Machine-learning estimates, not calculations

crystal  functional  remark  ideal work of separation [J/m²]
film of cubic Sc3InN(100) on tetragonal NbP(001)  surrogate r2SCAN+rVV10  -  3.14
film of orthorhombic Ni2Si(001) on rhombohedral CaPtF6(11-20)  surrogate r2SCAN+rVV10  this method failed a lab check: work of separation  1.57
Pt(111)/TiO2-ended BaTiO3(001)  surrogate r2SCAN+rVV10  this method failed a lab check: a work of adhesion's change between two substrates  1.36
film of tetragonal Zr2Ni(110) on hexagonal Cr2AlC(0001)  surrogate r2SCAN+rVV10  -  4.33